Machine-learning estimates, not calculations

compound  space group  case  theory  migration barrier [eV]
anatase TiO$_2$  I4$_1$/amd, no. 141  migration of the F$_{\mathrm{O}}$–V$_{\mathrm{O}}$ pair, +3 charge state  estimated DFT (r2SCAN)  1.25
zincblende GaAs  F$\bar{4}$3m, no. 216  Sc$_{\mathrm{i}}$ migration, +3 charge state  estimated DFT (r2SCAN)  1.47
rhombohedral TaLiO$_3$  R3c, no. 161  N$_{\mathrm{i}}$ migration, -1 charge state  ML-predicted hybrid DFT (HSE06)  1.09
C54 TiSi$_2$  Fddd, no. 70  migration of the Ta$_{\mathrm{Si}}$–V$_{\mathrm{Si}}$ pair  ML-predicted DFT (r2SCAN)  1.66
α-quartz GeO$_2$  P3$_1$21, no. 152  Fe$_{\mathrm{i}}$ migration, +1 charge state  ML-estimated DFT (r2SCAN)  0.22
α-quartz SiO$_2$  P3$_2$21, no. 154  Sb$_{\mathrm{i}}$ migration, +1 charge state  surrogate DFT (r2SCAN)  0.56
In2O3  Ia-3  W migration by the interstitial mechanism, bixbyite, charge +3  ML-estimated hybrid DFT (HSE06)  1.79
HfSiO4  I41/amd  W migration by the interstitial mechanism, zircon-type, charge +1  ML-estimated DFT (r2SCAN)  1.07
diamond-cubic C  Fd$\bar{3}$m, no. 227  migration of the Cr$_{\mathrm{C}}$–V$_{\mathrm{C}}$ pair, +1 charge state  ML-hybrid DFT (HSE06)  8.13
monoclinic ZrO$_2$  P2$_1$/c, no. 14  B$_{\mathrm{i}}$ migration, +1 charge state  ML-DFT (r2SCAN)  1.23
hexagonal La$_2$O$_3$  P$\bar{3}$m1, no. 164  As$_{\mathrm{i}}$ migration, +5 charge state  estimated DFT (r2SCAN)  2.12
zincblende ZnS  F$\bar{4}$3m, no. 216  migration of the Se$_{\mathrm{S}}$–V$_{\mathrm{S}}$ pair, neutral  estimated hybrid DFT (HSE06)  2.81
β-Si$_3$N$_4$  P6$_3$/m, no. 176  Ta$_{\mathrm{i}}$ migration, +1 charge state  ML-estimated DFT (r2SCAN)  0.98
zincblende BAs  F$\bar{4}$3m, no. 216  migration of the Ag$_{\mathrm{B}}$–V$_{\mathrm{B}}$ pair, neutral  ML-estimated DFT (r2SCAN)  3.22
tetragonal TiSrO$_3$  I4/mcm, no. 140  migration of the F$_{\mathrm{O}}$–V$_{\mathrm{O}}$ pair, +3 charge state  ML-estimated hybrid DFT (HSE06)  0.64
orthorhombic YF$_3$  Pnma, no. 62  migration of the N$_{\mathrm{F}}$–V$_{\mathrm{F}}$ pair, -1 charge state  ML-estimated DFT (r2SCAN)  0.88